formula & space group & case & method & migration barrier [eV] \\
\hline
Ag3SbS4 & Pmn21 & Ag migration by the vacancy mechanism, charge: 1, path: the easiest & ML-HSE06 on a learned potential's paths & 0.4 \\
C15H10ClNOS2 & P-1, triclinic & H vacancy hopping, ion charge: 2, path: the easiest & ML-HSE06 on a learned potential's paths & 0.8 \\
La5Sn3Pd & P63/mcm, hexagonal & Pd vacancy hopping, path: the easiest & ML-r²SCAN on a learned potential's paths & 1.4 \\
Mo2Ti & Pbcn, orthorhombic & Mo vacancy hopping, path: the easiest & ML-r²SCAN on a learned potential's paths & 1.2 \\
Ba2MnV2O8(OH) & P21/m, monoclinic & vanadium vacancy hopping, ion charge: 1, path: the easiest & ML-r²SCAN on a learned potential's paths & 2.0 \\
ZnAl2 & I41/amd, tetragonal & Al vacancy hopping, path: the easiest & ML-r²SCAN on a learned potential's paths & 0.6 \\
Ta2NbMo2 & C2/m, monoclinic & Mo vacancy hopping, path: the easiest & ML-r²SCAN on a learned potential's paths & 1.9 \\
Cr2Fe3 & I222, orthorhombic & Fe vacancy hopping, path: the easiest & ML-r²SCAN on a learned potential's paths & 0.9 \\
ScGa3N4 & P3m1 & N migration by the vacancy mechanism, path: the easiest & ML-r²SCAN on a learned potential's paths & 1.8 \\
fcc Co & - & Co(i) diffusion, path: the easiest & ML-r²SCAN on a learned potential's paths & 0.3 \\
BaAgAs & P63/mmc, hexagonal & As(i) diffusion, path: the easiest & ML-r²SCAN+rVV10 on a learned potential's paths & 0.5 \\
Bi2MgO4 & P4/ncc, tetragonal & O vacancy hopping, ion charge: -2, path: the easiest & ML-r²SCAN on a learned potential's paths & 0.6 \\
ordered Hf0.5Zr0.5O2 & P-1, triclinic & O vacancy hopping, ion charge: -2, path: the easiest & ML-HSE06 on a learned potential's paths & 0.8 \\
FeNiZn4 & P4/mmm, tetragonal & Zn(i) diffusion, path: the easiest & ML-r²SCAN on a learned potential's paths & 0.1 \\
CsLaCdO3 & P21/m, monoclinic & O vacancy hopping, ion charge: -2, path: the easiest & ML-HSE06 on a learned potential's paths & 0.6 \\
NbFe2 & P6222, hexagonal & Fe vacancy hopping, path: the easiest & ML-r²SCAN on a learned potential's paths & 0.8 \\
TiS2 & Pnma & S migration by the vacancy mechanism, charge: -2, path: the easiest & ML-r²SCAN+rVV10 on a learned potential's paths & 0.9 \\
HfTiZn2In & Amm2, orthorhombic & Zn(i) diffusion, path: the easiest & ML-r²SCAN on a learned potential's paths & 0.2 \\
Ni2CoGe & Imm2, orthorhombic & Ni vacancy hopping, path: the easiest & ML-r²SCAN on a learned potential's paths & 1.0 \\
KSrPtIrO6 & P21/m & Pt migration by the interstitial mechanism, charge: 1, path: the easiest & ML-r²SCAN on a learned potential's paths & 0.9 \\
Cs2Y2MgGeO7 & Fmm2, orthorhombic & Mg(i) diffusion, ion charge: 2, path: the easiest & ML-r²SCAN on a learned potential's paths & 0.7 \\
chalcopyrite AgTlS2 & - & Ag(i) diffusion, ion charge: 1, path: the easiest & ML-HSE06 on a learned potential's paths & 0.1 \\
Ge2Ti3O8 & C2/m, monoclinic & Ge(i) diffusion, ion charge: 2, path: the easiest & ML-HSE06 on a learned potential's paths & 0.9 \\
RbHf7N8 & R-3m & N migration by the vacancy mechanism, path: the easiest & ML-r²SCAN on a learned potential's paths & 2.9 \\